Estimated by a model fitted to DFT

Calculations on the V_S-Ga_Mo associate in 2H-moly disulfide (P6_3/mmc, #194) with ML-predicted HSE06 (remark: shallow levels aren't counted) yield a transition level ε(−1/−2) measured from the VBM of 0.64 eV. Calculations on the S_Si-S_C associate in 4H-carborundum with estimated HSE06 (remark: shallow levels aren't counted) yield a transition level ε(+4/+2) measured from the VBM of 0.35 eV. Calculations on the Mg_Hf-As_O associate in ferroelectric orthorhombic hafnium(IV) oxide with estimated HSE06 (remark: shallow levels aren't counted) yield a transition level ε(+5/+3) measured from the VBM of 1.37 eV. With ML-HSE06, we obtain for the Hf_Ga-Ge_Ga associate in wurtzite gallium mononitride (P6_3mc, #186) (remark: shallow levels aren't counted) a transition level ε(+2/0) measured from the VBM of 3.19 eV.